Surrogate-model predictions

[ML-predicted r2SCAN+rVV10] BaNbO3(110) on an Ag3PO4(110) substrate (remark: this method failed a lab check: work of separation): work of separation = 2.06 J/m²
[ML-predicted r2SCAN+rVV10] Gd2BiO2(001) on a Ta(111) substrate: work of separation = 3.14 J/m²
[ML-predicted r2SCAN+rVV10] SmRh(100) on a RbCaF3(100) substrate (remark: this method failed a lab check: work of separation): work of separation = 1.07 J/m²
[ML-predicted r2SCAN+rVV10] Ge(100) on a La2O2Te(101) substrate: work of separation = 0.72 J/m²
[ML-predicted r2SCAN+rVV10] Nb(100) on a CeO2(110) substrate (remark: this method failed a lab check: work of separation): work of separation = 2.76 J/m²
[ML-predicted r2SCAN+rVV10] P63/mcm Y5Si3(10-10) on Cmcm AgCuS(110) (remark: this method failed a lab check: work of separation): work of separation = 2.95 J/m²
[ML-predicted r2SCAN+rVV10] Sc3InN(110) on a Cu(100) substrate: work of separation = 2.55 J/m²
[ML-predicted r2SCAN+rVV10] B6As(10-11) on a CuInTe2(110) substrate: work of separation = 1.46 J/m²
[ML-predicted r2SCAN+rVV10] NbSe3(001) on a NiSi(001) substrate: work of separation = 1.82 J/m²
[ML-predicted r2SCAN+rVV10] TiW(100) [bcc (100)] on a CuSe2(101) substrate: work of separation = 4.64 J/m²
[ML-predicted r2SCAN+rVV10] ThN(111) on a Zn(0001) substrate: work of separation = 2.32 J/m²
[ML-predicted r2SCAN+rVV10] Pm-3n Nb3Sn(100) on P4/nmm ThOTe(001) (remark: this method failed a lab check: work of separation): work of separation = 1.18 J/m²
[ML-predicted r2SCAN+rVV10] TaB(111) (CrB type)–CuZn(110) interface (remark: this method has passed no lab check, and failed one on pairs that react): work of separation = 3.3 J/m²
[ML-predicted r2SCAN+rVV10] LiCoO2(10-14) on a Cu2ZnSnS4(001) substrate: work of separation = 0.9 J/m²
[ML-predicted r2SCAN+rVV10] Fm-3m ThSe(100) on P63/mmc Tc(0001): work of separation = 2.65 J/m²
[ML-predicted r2SCAN+rVV10] RuSi(110) on an Ag2O(110) substrate: work of separation = 3.24 J/m²
[ML-predicted r2SCAN+rVV10] cubic C(111) on a BaAu2O4(110) substrate: work of separation = 2.12 J/m²
[ML-predicted r2SCAN+rVV10] SnSe(100) (Pnma) on a GaF3(0001) substrate: work of separation = 0.34 J/m²
[ML-predicted r2SCAN+rVV10] Al2O3(100) (β-gallia structure)–Pd(001) interface (remark: this method failed a lab check: a work of adhesion's change between two substrates): work of separation = 0.82 J/m²
[ML-predicted r2SCAN+rVV10] Ti3SiC2(0001) on a Rh(111) substrate: work of separation = 5.98 J/m²
[ML-predicted r2SCAN+rVV10] Fm-3m DyH2(111) on P63/mmc Na3P(0001) (remark: this method failed a lab check: work of separation): work of separation = 0.62 J/m²
[ML-predicted r2SCAN+rVV10] TaB2(10-12) on a ZrS3(001) substrate (remark: this method failed a lab check: work of separation): work of separation = 2.1 J/m²
[ML-predicted r2SCAN+rVV10] Cs(100) on a Ti6O(0001) substrate: work of separation = 1.03 J/m²
[ML-predicted r2SCAN+rVV10] Ni(100) on a HfIr3(110) substrate: work of separation = 4.61 J/m²
[ML-predicted r2SCAN+rVV10] ZrTe(10-10) on a PdS2(001) substrate (remark: this method failed a lab check: work of separation): work of separation = 0.4 J/m²
[ML-predicted r2SCAN+rVV10] TaB2(10-11) on a Cs(111) substrate: work of separation = 0.72 J/m²
[ML-predicted r2SCAN+rVV10] OsP2(010) on a CaZn2P2(10-11) substrate: work of separation = 0.82 J/m²
[ML-predicted r2SCAN+rVV10] trigonal SiO2(10-11) on an ε-GaSe(0001) substrate: work of separation = 0.32 J/m²
[ML-predicted r2SCAN+rVV10] Al-terminated V2AlC(0001) (211 MAX type)–Cd(0001) interface (remark: this method has passed no lab check, and failed one on pairs that react): work of separation = 1.42 J/m²
[ML-predicted r2SCAN+rVV10] Pm-3n Nb3Sn(111) on P42/nmc HfO2(101) (remark: this method failed a lab check: work of separation): work of separation = 1.79 J/m²
[ML-predicted r2SCAN+rVV10] MnIr(112) on a W2B(001) substrate: work of separation = 5.14 J/m²
[ML-predicted r2SCAN+rVV10] Nb3Pt(100) on a BaNbO3(100) substrate: work of separation = 2.74 J/m²